ML estimates for possibly hypothetical materials (not first-principles results)

ML-HSE06 hybrid DFT predicts that a H_i center in Ca2MgWO6 (calcium magnesium tungstate) (P2_1/c) (remark: further charges may be stable) has a transition level ε(0/1-) measured from the VBM of 4.68 eV. ML-HSE06 hybrid DFT predicts that a (1 0 0)-oriented Ba2ScS3F surface (I4mm) (from the bulk band edges) has an ionization potential of 5.25 eV. ML-r2SCAN+rVV10 gives Ca3Mg3NpSb7Au3 (I-4m2) a predicted electronic band gap of 0.00 eV. ML-HSE06 hybrid DFT predicts that melt-quenched amorphous SiAsSeS (atomic ratio Si:As:Se:S = 24:25:23:28) (remark: a learned potential made the glass) has a predicted E_g excluding tail states of 2.71 eV. ML-r2SCAN meta-GGA predicts that potassium vanadium selenide (KV3Se3) (P2_1/m) has an unscreened plasma frequency of 0.96 eV. ML-r2SCAN with HSE06's shift gives melt-quenched amorphous Ta–Al–Zr–O (24.2 at.% Ta, 3.6 at.% Al, 2.1 at.% Zr and 70.1 at.% O) (remark: a learned potential made the glass; this method failed a lab check) a predicted Tauc optical gap of 4.73 eV. ML-r2SCAN meta-GGA gives the Nb3Ge/SiGe (001) metal-semiconductor junction an interface energy per unit area of 0.67 J/m2. ML-r2SCAN meta-GGA gives a (02-21)-oriented ordered Ti1.5Zr0.5Al surface (P-3m1) an E_vac − E_F of 3.70 eV. ML-r2SCAN meta-GGA predicts that yttrium bismuth silicide (Y3Bi2Si4) (C2/m) has an unscreened plasma frequency of 3.61 eV. ML-r2SCAN meta-GGA predicts that Tm6Al2SiO14 (Pm) has an average linear thermal expansion coefficient at 300 K of 6.5 ppm/°C. ML-r2SCAN meta-GGA gives magnesium beryllium sulfide (MgBeS2) (I4_1/amd) (at 300 kelvin) a k_L (no isotope scattering) of 9.2 W m⁻¹ K⁻¹. ML-r2SCAN meta-GGA gives potassium palladium rhodium fluoride (K3PdRhF8) (R3m) a static relative permittivity of 6.39. ML-r2SCAN meta-GGA gives KCs3Ag2P2 (Pm) a hole effective mass m_p* of 2.95 m₀. ML-r2SCAN+rVV10 predicts that amorphous Te89Al7Ti4 oxynitride with 6% N (remark: a learned potential made the glass) has a ρ of 5.34 g/cm³. ML-r2SCANh gives LiZnBO3 (P-1) (remark: without LO-TO splitting) a maximum zone-center phonon frequency (no LO-TO splitting) of 1320 cm^-1. ML-r2SCAN meta-GGA predicts that CaIn9 intermetallic (P6_3mc) has a predicted electronic band gap of 0.00 eV.